ML estimates for known or invented materials:

formula; functional; remark; density ρ [g/cc]
amorphous Zn56Fe44 oxide; ML-r2SCAN+rVV10; a learned potential made the glass; 5.37
non-crystalline Al₀.₈₄Ca₀.₁₆O₀.₈₃₂N₀.₃₉₂; ML-r2SCAN+rVV10; a learned potential made the glass; 3.03
amorphous Zn64As21P15 oxide; ML-r2SCAN+rVV10; a learned potential made the glass; 4.69
amorphous Hf80In20 oxide; ML-r2SCAN+rVV10; a learned potential made the glass; 9.01